Rough figures, taken from calculations and perturbed at random

| crystal | space group | case | theory | remark | energy lowering upon pairing, Si_Hf(+1) + Y_Hf(0) → Si_Hf–Y_Hf(+1) [eV] |
|---|---|---|---|---|---|
| HfO2 | Pca21 | Y-on-Hf substitution and Si at a site normally held by Hf side by side | approximate HSE06 | the host may rearrange around Si_Hf–Y_Hf(+1) | 0.4 |